Wherever a method is named below, the value is a machine-learned estimate of what it would give, not a calculation or measurement. Some random noise has been added.

Turning to HfO$_{2}$ (001) (tetragonal zirconia type) covered first with C at 2.6 atoms per nm² and then with Ru (0001) (remark: this method failed a lab check: a work of adhesion's change between two substrates), the estimated r2SCAN+rVV10 film-substrate work of separation (including relaxation, with the impurity remaining on the surface where it is more stable) amounts to 1.7 J/m2.
With exchange and correlation described by estimated r2SCAN+rVV10, the relaxed adhesion energy (work per area to split the interface, minimized over which surface keeps the impurity) for Al (001) in contact with Ga$_{2}$O$_{3}$ (010) (β-gallia type) across an interface containing F at a coverage of 1.17 ML (remark: this method failed a lab check: a work of adhesion's change between two substrates) is about 1.8 J/m2.
In estimated r2SCAN+rVV10, the relaxed separation work (lower of the values for leaving the impurity on the film or on the substrate) associated with a film of Nb (110) on Ti-terminated 211 MAX-structured Ti$_{2}$AlN (0001) with a sheet density of 3.9e14 Cl atoms per cm² at the interface (remark: this method has passed no lab check, and failed one on pairs that react) is 2.2 J/m2.
If estimated r2SCAN+rVV10 is used for an interface holding 4.7 S atoms per square nanometre between Ag (111) and Fe2P-structured Pd$_{2}$Si (10$\bar{1}$1) (remark: this method has passed no lab check, and failed one on pairs that react), the resulting relaxed separation work (lower of the values for leaving the impurity on the film or on the substrate) is 1.1 J/m2.
Checked the estimated r2SCAN+rVV10 work of adhesion (energy per area to part the interface into relaxed surfaces, leaving the impurity where the energy is lower) for the interface between Au (001) and rhombohedral trifluoride-structured AlF$_{3}$ (01$\bar{1}$2) containing S at a coverage of 0.82 ML (remark: this method failed a lab check: a work of adhesion's change between two substrates) and got 0.5 J/m2.
We consider the Cu (001)/valentinite-structured Sb$_{2}$O$_{3}$ (100) interface with C at 3.0 atoms per nm² (remark: this method failed a lab check: a work of adhesion's change between two substrates), for which the estimated r2SCAN+rVV10 interfacial work of separation is about 0.3 J/m2.
In estimated DFT-r2SCAN, the work of separation after relaxation associated with In (101)/rock salt-structured LiF (001) with an amount of Zr equivalent to 1/2 ML between film and substrate (remark: not checked against measurements) is 0.58 J/m2.
With the estimated DFT-r2SCAN functional, the relaxed work of separation for the Sn (100)-on-wurtzite-structured GaN (10$\bar{1}$0) interface carrying S at a dose of 9.6e14 cm^-2 (remark: not checked against measurements) works out to about 0.5 J/m2.
The table lists the estimated r2SCAN+rVV10 relaxed film-substrate work of separation for the Cu (001)-on-rock salt-structured VN (110) interface carrying Zr at a coverage of 0.68 ML (remark: this method has passed no lab check, and failed one on pairs that react) as 4.3 J/m2.
Applied to a layer of AgMg (110) on a substrate of wurtzite-structured GaN (10$\bar{1}$0) with B at an areal density of 14.2 nm^-2 sandwiched between them (remark: this method failed its lab check), estimated r2SCAN+rVV10 gives the work of separation after relaxation as 1.84 J/m2.
The value we adopt for the estimated DFT-r2SCAN relaxed film-substrate work of separation of the interface between Mg (0001) and rhombohedral oxyfluoride-structured YOF (0001) containing S at an areal density of 5.8 nm^-2 (remark: not checked against measurements) is 0.7 J/m2.
If estimated DFT-r2SCAN is used for the NiAl (110)/fluorite-structured ThO$_{2}$ (111) stack with 5.3 atoms/nm² of C between the layers (remark: not checked against measurements), the resulting interfacial work of separation (both surfaces relaxed, impurity retained by the one that binds it more strongly) is 0.42 J/m2.
The estimated DFT-r2SCAN functional places the relaxed adhesion energy (work per area to split the interface, minimized over which surface keeps the impurity) for A-type sesquioxide-structured La$_{2}$O$_{3}$ (0001) covered first with a sheet density of 1.1e15 Ti atoms per cm² and then with Au (111) (remark: not checked against measurements) at 2.07 J/m2.
The value we adopt for the estimated r2SCAN+rVV10 work of separation of Al (111)/rutile-structured MgF$_{2}$ (110) with 3/4 ML of O between film and substrate (remark: this method failed a lab check: a work of adhesion's change between two substrates) is 0.8 J/m2.
